Crystal  Functional  Remark  Predicted band gap excluding tail states [eV]
glassy S66Si19Sn15  ML-HSE06  a learned potential made the glass  2.70